ML-r2SCAN+rVV10 gives amorphous Si0.64Ca0.36O0.872N0.512 (remark: a learned potential made the glass) a mass density (ρ) of 2.84 g/cm3. ML-r2SCAN+rVV10 with HSE06 band edges gives trigonal Li2CeN2 (0001) covered by orthorhombic CrB (021) (remark: this method failed a lab check) an n-type Schottky barrier of 0.80 eV. ML-r2SCAN predicts that BaLa2MgO5 (space group Immm) (remark: without LO-TO splitting) has a top zone-centre optical mode of 682 1/cm. ML-r2SCAN+rVV10 predicts that C14H14Cl2N2OZn (space group P-1) has a bulk modulus K of 13.3 GPa. ML-r2SCAN gives a (001) slab of Cs7KTa8N16 (cesium potassium tantalum nitride) (space group C2/m) an ionization energy of 2.27 eV. ML-r2SCAN predicts that a neutral copper vacancy defect (Vac_Cu) in Sc-Pd-Cu compound Sc5PdCu4 (space group P4/mmm) (Cu-rich) has a formation enthalpy of 1.03 eV. ML-r2SCAN predicts that barium monoaluminate (space group Pnma) has an estimated band gap of 3.93 eV. ML-r2SCAN+rVV10 predicts that amorphous Ge18Se62Te20 (remark: a learned potential made the glass) has a mass density (ρ) of 4.54 g/cm3.